These calculated values have been blurred a little, so none is exact.

Q: What is the approximate HSE06 hybrid DFT shift of the band offsets (Si0.5Ge0.5 less Si) for C incorporated on Ge or Si sites at the boundary between the Si0.5Ge0.5 layer and the underlying Si(110) (1.19×10¹⁴ per cm²) (remark: the alloy is an ordered stand-in)? A: about 0.0 eV.
In approximate r2SCAN meta-GGA, the shift of the band offsets (GaP less Si) associated with Sn in place of Si at the interface of GaP on Si(001) (0.84×10¹⁴ per cm²) is 0.0 eV.
Result for Bi in place of As or P at the interface of In0.5Ga0.5P on GaAs(001) (1.56×10¹⁴ per cm²), approximate HSE06 hybrid DFT level, shift of the band offsets (In0.5Ga0.5P less GaAs): 0.0 eV.
With exchange and correlation described by approximate HSE06 hybrid DFT, the shift of the band offsets (In0.25Ga0.75N less GaN) for interfacial N-site P in the In0.25Ga0.75N/GaN(0001) heterostructure (2.85×10¹⁴ per cm²) is about -0.2 eV.
Approximate HSE06 hybrid DFT predicts the shift of the band offsets (AlN less GaN) for an interstitial hydrogen atom at the interface of AlN grown on (0001)-oriented GaN (2.85×10¹⁴ per cm²) to be about -0.18 eV.
Applied to B substituting for Ga or In at the In0.25Ga0.75As/GaAs(001) interface (1.56×10¹⁴ per cm²), approximate r2SCAN meta-GGA gives the shift of the band offsets (In0.25Ga0.75As less GaAs) as about 0.00 eV.
